Estimated by a model fitted to DFT

hexagonal La2O3 (P-3m1), B-on-La substitution paired with a Si-on-O substitution
functional: estimated HSE06 hybrid DFT
pair binding energy for (B_La–Si_O)^{0} formed from B_La^{0} + Si_O^{0} (isolated defects minus complex): 2.22 eV

rock-salt MgO, Mn-on-Mg substitution paired with a Te-on-O substitution
functional: estimated HSE06 hybrid DFT
remark: shallow levels aren't counted
triple donor level (3+/2+) above E_v: 0.73 eV

beta-Ga2O3, C-on-O substitution paired with N at an interstitial site
functional: ML-estimated HSE06 hybrid DFT
pair binding energy for (C_O–N_i)^{3+} formed from C_O^{2+} + N_i^{+} (isolated defects minus complex): 2.92 eV

monoclinic HfO2 (P21/c), F on O's site next to Mo on Hf's site
functional: estimated HSE06 hybrid DFT
pair binding energy for (F_O–Mo_Hf)^{2+} formed from F_O^{+} + Mo_Hf^{+} (isolated defects minus complex): -0.28 eV

ZB GaAs, Sn-on-Ga substitution paired with a Zr-on-Ga substitution
functional: ML-estimated HSE06 hybrid DFT
pair binding energy for E_F at the CBM (isolated defects minus complex): -0.26 eV

wurtzite AlN (P63mc), Mn-on-Al substitution paired with an Y-on-Al substitution
functional: ML-predicted HSE06 hybrid DFT
pair binding energy for E_F at the CBM (isolated defects minus complex): 0.06 eV

3C-GaP, O-on-P substitution paired with a W-on-Ga substitution
functional: surrogate HSE06 hybrid DFT
remark: shallow levels aren't counted
double acceptor level (-/2-) above E_v: 2.18 eV

monoclinic InGaZnO4 (P2/m), Sc-on-In substitution paired with a Zn vacancy, ordered alloy phase
functional: ML-predicted HSE06 hybrid DFT
remark: shallow levels aren't counted
transition level (0/2-) above E_v: 1.16 eV

β-Si3N4 (P63/m), C on N's site next to interstitial Li
functional: ML-predicted HSE06 hybrid DFT
remark: shallow levels aren't counted
donor level (+/0) above E_v: 1.05 eV

α-quartz SiO2 (P3221), Cu at an interstitial site paired with K at an interstitial site
functional: estimated HSE06 hybrid DFT
remark: shallow levels aren't counted
triple donor level (3+/2+) above E_v: 0.94 eV

cubic Sc2O3 (Ia-3), interstitial F next to interstitial K
functional: surrogate HSE06 hybrid DFT
pair binding energy for (F_i–K_i)^{+} formed from F_i^{0} + K_i^{+} (isolated defects minus complex): 0.36 eV

corundum (Al2O3), Be-on-Al substitution paired with a Mn-on-Al substitution
functional: ML-HSE06 hybrid DFT
remark: shallow levels aren't counted
donor level (+/0) above E_v: 1.33 eV

zinc-blende BN (F-43m), Be diffusing interstitially, q=+2
functional: ML-predicted r2SCAN meta-GGA
migration barrier: 1.57 eV

monoclinic ZrO2, Be-on-Zr substitution paired with a W-on-Zr substitution
functional: estimated HSE06 hybrid DFT
remark: shallow levels aren't counted
transition level (2+/0) above E_v: 1.03 eV

wurtzite ZnO (P63mc), In diffusing interstitially, q=+1
functional: ML-predicted HSE06 hybrid DFT
migration barrier: 0.88 eV

4H-SiC, F at an interstitial site paired with interstitial Si
functional: surrogate HSE06 hybrid DFT
pair binding energy for (F_i–Si_i)^{-} formed from F_i^{-} + Si_i^{0} (isolated defects minus complex): 0.89 eV